ML-r2SCAN+rVV10 gives the wurtzite-type ZnO(10−10)/Os(0001) interface (remark: this method failed a lab check) a work of separation of 1.87 J/m². ML-r2SCAN+D4 predicts that Ta2Mo2O11 (space group R-3m, no. 166) has a shear modulus of 28.5 GPa. ML-r2SCAN gives PrHf3AlGe2 (space group Imm2, no. 44) a bulk modulus of 107 GPa. ML-r2SCAN with HSE06 band edges gives the ScCu2Ga/Si(100) metal-semiconductor junction, with Pt segregation (remark: this method failed a lab check) an electron barrier of 0.24 eV. ML-r2SCAN gives InAsS3 (space group Pnma, no. 62) a static dielectric constant of 21.9. an ML model of the study of a defect (r2SCAN, against HSE06's band edges) predicts that interstitial H (H_i) in Cu2HgGeS4 (space group Pmn21, no. 31) (remark: further charges may be stable) has a defect's formation energy in mid-gap, under the growth that favours it of 1.38 eV. ML-r2SCAN+rVV10 predicts that CdCN2(11-20) [R-3m] grown on CuO(001) [Pmmn] (remark: this method failed a lab check) has a work of separation of 0.89 J/m². ML-HSE06 gives S15K11FO (space group Cc, no. 9) an estimated band gap of 2.72 eV. ML-r2SCAN gives a neutral vacancy on the Cu sublattice (V_Cu) in HfCu2Ga (space group Fm-3m, no. 225) (Cu-rich chemical potentials) a formation energy of 0.23 eV. ML-r2SCAN+rVV10 with HSE06 band edges gives Fddd TiGe2(010) on F-43m ZnS(110) (remark: this method failed a lab check) an electron barrier of 1.35 eV. ML-HSE06 gives the (101) HgZnSiS4 surface (space group C2, no. 5) (from the bulk band edges) an ionization potential of 7.08 eV. ML-r2SCAN with HSE06 band edges predicts that interstitial Na (Na_i) in barium zirconium oxide (space group Pm-3m, no. 221) (optimal growth conditions for forming the defect) (remark: further charges may be stable) has a formation energy with Fermi level in mid gap of 1.48 eV. ML-r2SCAN+rVV10 predicts that Pm-3m Fe4N(100) on R-3m Ba3P2O8(0001) (remark: this method failed a lab check) has a work of separation of 0.74 J/m². ML-r2SCAN+rVV10 gives 2L-GeI2 (remark: this method failed a lab check) a work of separation of 0.202 J/m². ML-r2SCAN+rVV10 gives a pair of Se_Mg and Mg_Se antisite defects in MgWMo2Se6 (space group C2/c, no. 15) (charge: 0) an energy to exchange two nearby atoms of 4.34 eV. ML-r2SCAN with HSE06's shift predicts that a-Ge–Se–S (60 at.% Ge, 35 at.% Se and 5 at.% S) (remark: a learned potential made the glass; this method failed a lab check) has an estimated Tauc gap of 0.56 eV.